Properties predicted by machine learning for real and hypothetical materials

When Zn0.875Cd0.125Se/In0.9375Al0.0625P on InP(001) is calculated with ML-HSE06 + spin-orbit coupling (remark: this method failed a lab check), the ΔEv (Zn0.875Cd0.125Se relative to In0.9375Al0.0625P) is -0.26 eV. We ran ML-r2SCAN on BiAlCrO6 in P4_2nm and found that its bulk modulus B is 209 GPa. When the (11-20) surface of Tc2Pt3Br5O5 in P6/mmm is calculated with ML-r2SCAN+rVV10, the vacuum work function is 5.65 eV. When VCr2Sn3Se10 in Pmmm is calculated with ML-r2SCAN+rVV10, the free-carrier plasma frequency is 1.13 eV. We ran ML-r2SCAN on BaPtRuO6 in P312 (at 300 K) and found that its monoisotopic lattice thermal conductivity is 4.6 W/m-K. We ran ML-r2SCAN with HSE06 band edges on a chlorine-on-fluorine substitution in AlF3 (aluminium fluoride) in P4/nmm (in the growth that favours it most) (remark: further charges may be stable) and found that its formation energy with the Fermi level at midgap is 0.71 eV. We ran ML-r2SCAN+rVV10 on TaRh2Ca4 in Pmc2_1 and found that its estimated band gap is 0.00 eV. When Rh4V2Zn3 in C2/m is calculated with ML-r2SCAN, the free-carrier plasma frequency is 2.62 eV.